Machine-learning estimates for materials that may not exist (not simulated directly)

Q: What does ML-r2SCANh give for GaNbO₆V (space group P4₂nm)?
A: The predicted band gap is 2.24 eV.

Q: What does ML-r2SCAN+U give for Ni₄O₁₂Sr₃Y (space group Im3̄)?
A: The plasma frequency is 2.54 eV.

Q: What does ML-r2SCAN+rVV10 with HSE06 band edges give for a H interstitial in InSb (indium monoantimonide) (space group F4̄3m) (remark: further charges may be stable)?
A: The transition level above valence band (+1/0) is 0.36 eV.

Q: What does ML-r2SCAN+U+rVV10 give for IrF₄ (iridium(IV) fluoride) (space group R3̄)?
A: The predicted band gap is 0.52 eV.

Q: What does ML-DFT (PBEsol) give for B₄Tl₂Zr₃ (space group C2/m)?
A: The phonon-limited resistivity at 300 K is 22.1 μΩ cm.

Q: What does ML-r2SCAN+rVV10 give for the (010) face of Ag₂AuPSe₄ (space group Pmn2₁)?
A: The surface energy is 0.26 J/m2.

Q: What does ML-HSE06 hybrid DFT give for the (110) face of Ca₂N₂Zn (space group I4/mmm) (from the bulk band edges)?
A: The ionization energy is 4.06 eV.

Task: estimate the ML-RPBE result for the (101̄1) face of CaCu₂NbZr (space group R3̄).
Answer: adsorption energy of N by RPBE -1.93 eV